P63/mmc MoS2(0001) on I-42d ZnSnP2(100) by ML-r2SCAN+rVV10 (remark: this method failed a lab check) → work of interfacial separation 0.26 J m⁻²
BeS (110) (F-43m) on top of TlInS2 (10-12) (P63/mmc) by ML-r2SCAN+rVV10 (remark: this method failed a lab check) → work of interfacial separation 0.41 J m⁻²
CuAu3 (110) (Pm-3m) on top of SrNb2O6 (010) (P21/c) by ML-r2SCAN+rVV10 (remark: this method failed a lab check) → work of interfacial separation 1.00 J m⁻²
ZnSiN2 (100) (Pna21) on top of Al (111) (Fm-3m) by ML-r2SCAN+rVV10 (remark: this method failed a lab check) → work of interfacial separation 2.34 J m⁻²
Li (110) (Im-3m) on top of AlSb (110) (F-43m) by ML-r2SCAN+rVV10 (remark: this method failed a lab check) → work of interfacial separation 1.42 J m⁻²
Ta2N (10-10) (P-31m) on top of InGaSb2 (100) (P-4m2) [zincblende (110)] by ML-r2SCAN+rVV10 (remark: this method failed a lab check) → work of interfacial separation 2.10 J m⁻²
NaInSe2 (10-11) (R-3m) on top of MgNb2O6 (100) (Pbcn) by ML-r2SCAN+rVV10 (remark: this method failed a lab check) → work of interfacial separation 0.96 J m⁻²
I4/mmm Ca4Sb2O(001) on Fm-3m PaN(100) by ML-r2SCAN+rVV10 (remark: this method failed a lab check) → work of interfacial separation 1.09 J m⁻²
ZrRh3 (111) (Pm-3m) on top of ZrS2 (0001) (P-3m1) by ML-r2SCAN+rVV10 (remark: this method failed a lab check) → work of interfacial separation 1.94 J m⁻²
ZrW2 (111) (Fd-3m) on top of Cr2AlC (0001) (P63/mmc) by ML-r2SCAN+rVV10 (remark: this method failed a lab check) → work of interfacial separation 6.26 J m⁻²
InGaAs2 (100) (P-4m2) [zincblende (110)] on top of BAs (110) (F-43m) by ML-r2SCAN+rVV10 (remark: this method failed a lab check) → work of interfacial separation 1.14 J m⁻²
Pt (111) (Fm-3m) on top of Sm2O2S (0001) (P-3m1) by ML-r2SCAN+rVV10 (remark: this method failed a lab check) → work of interfacial separation 1.46 J m⁻²
Ta (110) (Im-3m) on top of NaCl (100) (Fm-3m), coincidence cell 2 by ML-r2SCAN+rVV10 (remark: this method failed a lab check) → work of interfacial separation 0.39 J m⁻²
MoO2 (101) (P42/mnm) on top of GaN (100) (F-43m) by ML-r2SCAN+rVV10 (remark: this method failed a lab check) → work of interfacial separation 3.71 J m⁻²
PtF4 (010) (Fdd2) on top of TaON (100) (P21/c) by ML-r2SCAN+rVV10 (remark: this method failed a lab check) → work of interfacial separation 1.54 J m⁻²
Rb2Te (111) (Fm-3m) on top of YSe (100) (Fm-3m) by ML-r2SCAN+rVV10 (remark: this method failed a lab check) → work of interfacial separation 0.34 J m⁻²
Pbam Ru5Si3(010) on Fm-3m Cu(100), fit 2 by ML-r2SCAN+rVV10 (remark: this method failed a lab check) → work of interfacial separation 3.57 J m⁻²
Pt (110) (Fm-3m) on top of Sm2O2S (01-11) (P-3m1) by ML-r2SCAN+rVV10 (remark: this method failed a lab check) → work of interfacial separation 1.77 J m⁻²
Si2N2O (010) (Cmc21) on top of BaNbO3 (111) (Pm-3m) by ML-r2SCAN+rVV10 (remark: this method failed a lab check) → work of interfacial separation 3.29 J m⁻²
Rb2HgO2 (001) (I4/mmm) on top of Y6WO12 (01-12) (R-3) by ML-r2SCAN+rVV10 (remark: this method failed a lab check) → work of interfacial separation 0.94 J m⁻²
RbBr (100) (Fm-3m) on top of Mg2PN3 (100) (Cmc21) by ML-r2SCAN+rVV10 (remark: this method failed a lab check) → work of interfacial separation 0.40 J m⁻²
Si3N4 (10-10) (P31c) on top of TiO2 (100) (P42/mnm) by ML-r2SCAN+rVV10 (remark: this method failed a lab check) → work of interfacial separation 2.32 J m⁻²
La (0001) (P63/mmc) on top of CsPbF3 (100) (Pm-3m) by ML-r2SCAN+rVV10 (remark: this method failed a lab check) → work of interfacial separation 1.52 J m⁻²
TiRu (100) (Pm-3m) on top of ZnAl2Se4 (001) (I-4), coincidence cell 2 by ML-r2SCAN+rVV10 (remark: this method failed a lab check) → work of interfacial separation 2.29 J m⁻²